Learned estimates of DFT results for materials that may not exist

ML-r²SCAN+rVV10 run on Ga2Sn2Ge2Te2S5 in C222 finished: κL (avg., isotopically pure, 300 K, r2SCAN-BTE) = 1.25 W/mK
ML-r²SCAN run on La in P6_3/mmc, dilute Co solute finished: heat of solution with respect to the pure elemental solute = 0.82 eV
ML-r²SCAN+rVV10 run on a-As5Te66Se29 (at.%) (remark: a learned potential made the glass) finished: mass density = 5.37 g/cm^3
ML-r²SCAN run on CdGa10As4S8O in P2 finished: electronic dielectric constant = 7.03
ML-r²SCAN+rVV10 run on P-3m1 PtS2(0001) on P213 RhSi(110) (remark: this method failed a lab check) finished: interface separation energy = 0.84 J m-2
ML-r²SCAN run on Li2CdP4O12 in Pnma, neutral missing Li atom (V_Li), Li-rich limit finished: defect formation energy = 6.24 eV
ML-r²SCAN+rVV10 with HSE06 band edges run on Pm-3n Nb3Au(100) on P42/mnm MnF2(100) (remark: this method failed a lab check) finished: Schottky barrier Φn = 2.25 eV
ML-HSE run on Ir3SeCl2F21 in R-3 finished: estimated band-gap energy = 2.29 eV